Within ML-HSE06 with spin–orbit coupling, the interface of Ga<sub>0.8125</sub>Al<sub>0.1875</sub>As with MgSe (substrate: InP(001)) (remark: this method failed a lab check) is found to have an E<sub>c</sub>(MgSe) - E<sub>c</sub>(Al<sub>0.1875</sub>Ga<sub>0.8125</sub>As) of 0.6 eV.

A (10-12) slab of Ti<sub>2</sub>C (dititanium carbide) in P6<sub>3</sub>/mmc was studied in ML-DFT (r2SCAN), where its work function φ equals 3.8 eV.

MnLaTeO<sub>6</sub> in P-1 (temperature: 300) was studied in ML-DFT (r2SCAN), where its average lattice thermal conductivity κ<sub>L</sub> at 300 K without isotope scattering (Boltzmann transport equation, r2SCAN) equals 5 W/mK.

CdTi<sub>4</sub>P<sub>6</sub>O<sub>24</sub> in R-3 (temp. 300 K) was studied in ML-DFT (r2SCAN), where its lattice contribution to thermal conductivity in the isotopically pure limit equals 1.7 W/mK.

the AlTaO<sub>4</sub> (010) [Pbcn]/Sr<sub>2</sub>SnS<sub>4</sub> (100) [Ama2] heterojunction, lattice match 2 was studied in ML-r²SCAN+rVV10 with HSE06 band edges, where its E<sub>v</sub>(AlTaO<sub>4</sub>) - E<sub>v</sub>(Sr<sub>2</sub>SnS<sub>4</sub>) equals -1.1 eV.

Within ML-r²SCAN+rVV10 with HSE06 band edges, single-layer arsenene in contact with Nb (110) (remark: this method failed a lab check) is found to have an n-type barrier height of 0.9 eV.

Co<sub>3</sub>B<sub>2</sub>Ru<sub>3</sub> in Cmcm was studied in ML-DFT (PBEsol), where its G equals 131 GPa.

Within ML-r²SCAN+rVV10 with HSE06 band edges, P4/nmm Ba2OTe(001) on Pmc21 ScAlN2(100) [wurtzite (11-20)] is found to have an E<sub>v</sub>(Ba<sub>2</sub>OTe) - E<sub>v</sub>(ScAlN<sub>2</sub>) of 0.1 eV.